Predictions of a model fitted to DFT for materials that may not exist:

We ran ML-r²SCAN on MgAg2V (space group P63/mmc) and found that its width of hyperbolic range is 0.00 eV.

When V₂N₇ (space group #164) is calculated with ML-r²SCAN, the width of hyperbolic range is 0.05 eV.

We ran ML-r²SCAN on Ir₅Co₅O₂ (space group #167) and found that its width of hyperbolic range is 0.00 eV.

We ran ML-r²SCAN on Hf₂V₂In₃Si₃Ir₃ (space group #164) and found that its width of hyperbolic range is 0.00 eV.